Surrogate-model predictions

Compound & Symmetry & System & Functional & Result \\
\hline
alpha-Al2O3 & - & Ca substituting for Al with Mn substituting for Al as its nearest neighbour & ML-HSE06 & binding energy (positive if they attract) (Ca_Al(0) + Mn_Al(+2) → Ca_Al–Mn_Al(+2)) 0.67 eV \\
o-HfO2 & Pca21 & complex of Cd on the Hf site and Si at an O site & estimated HSE06 & fixed-charge binding energy (q = +2) 3.14 eV \\